MnMgF5 (P-1) by ML-r²SCAN+U shifted to the HSE06 gap -> index of refraction at 589 nm 1.48